Within ML-r2SCAN+rVV10, the Ti3C2Cl2/1L WSe2 junction is found to have a unrelaxed work of separation of 0.28 J/m².

monolayer SnO on NbN(100) was studied in ML-r2SCAN+rVV10, where its unrelaxed work of separation equals 1.16 J/m².

Within ML-r2SCAN+rVV10, the ZrSiSe/1L h-BN junction is found to have a unrelaxed work of separation of 0.27 J/m².

Within ML-r2SCAN+rVV10, the Re(10-10)/1L Sb2Te3 junction is found to have a unrelaxed work of separation of 3.46 J/m².

monolayer SnSe on ZrSiS was studied in ML-r2SCAN+rVV10, where its unrelaxed work of separation equals 0.39 J/m².

Within ML-r2SCAN+rVV10, monolayer ZrS3 on ZrSiSe is found to have a unrelaxed work of separation of 0.30 J/m².

Within ML-r2SCAN+rVV10, the graphite/1L α-In2Se3 (tetrahedral In down) junction is found to have a unrelaxed work of separation of 0.27 J/m².

Within ML-r2SCAN+rVV10, the WSi2(110)/1L HfS2 junction is found to have a unrelaxed work of separation of 0.80 J/m².